Rough figures, taken from calculations and perturbed at random

wurtzite GaN, As occupying one N site directly beside the O-on-N substitution
functional: approximate HSE06
fixed-charge binding energy for As_N(+1) + O_N(+1) → As_N–O_N(+2): -0.72 eV

α-Al2O3 [R-3c], C_O-Cu_i complex
functional: approximate HSE06
remark: C_O–Cu_i(+8) may not be converged; C_O(+6) may not be converged; a level of C_O–Cu_i may be missing
complex binding energy, C_O(+6) + Cu_i(+2) → C_O–Cu_i(+8): -2.69 eV

Si [Fd-3m], Ga migration by the vacancy mechanism, diamond-cubic, on Si's site, paired with a vacancy of Si, charge 0, unpaired electrons: 1
functional: approximate HSE06
migration barrier (in all three dimensions): 2.1 eV

monoclinic ZrO2 [P21/c], one Y atom in place of a host Zr atom immediately neighbouring the N_O substitutional defect
functional: approximate HSE06
charge transition level (+1/-2) below the conduction band minimum: 2.92 eV

HfO2 [Pca21], Au in interstitial configuration in charge state +3, polar orthorhombic
functional: approximate r2SCAN
energy barrier for diffusion (excluding formation) (along [0 0 1]): 1.89 eV

3C-SiC, B in place of one Si atom
functional: approximate HSE06
transition level below conduction band (0/-1): 1.93 eV

zinc-blende GaAs, nearest-neighbor pair of a missing arsenic atom and substitutional oxygen on the arsenic sublattice
functional: approximate HSE06
remark: the host may rearrange around O_As–v_As(0); O_As–v_As(-2) can rearrange into a lower defect; the host may rearrange around O_As–v_As(-2); O_As–v_As can rearrange into a lower defect
thermodynamic charge transition level (0/-2) from the valence band: 1.03 eV

zinc-blende BAs, nearest-neighbour configuration of the C_As substitutional defect and C on the As sublattice
functional: approximate HSE06
charge-neutral pair binding energy: -0.51 eV